Surrogate-model predictions

Calculations on the Ni<sub>3</sub>Sn<sub>4</sub>(100)/CaGeN<sub>2</sub>(001) interface with ML-predicted r2SCAN+rVV10 (remark: this method failed a lab check: work of separation) yield a work of separation W<sub>sep</sub> of 1.97 J/m2.
With ML-predicted r2SCAN+rVV10, we obtain for the TaSi<sub>2</sub>(10-11)/Re(10-10) interface a work of separation W<sub>sep</sub> of 5.12 J/m2.
Calculations on Al(001) on YF3(111) (β-YF3 structure) with ML-predicted r2SCAN+rVV10 (remark: this method failed a lab check: a work of adhesion's change between two substrates) yield a work of separation W<sub>sep</sub> of 0.45 J/m2.
With ML-predicted r2SCAN+rVV10, we obtain for the TaRu(101)/BaZrO<sub>3</sub>(100) interface (remark: this method failed a lab check: work of separation) a work of separation W<sub>sep</sub> of 2.55 J/m2.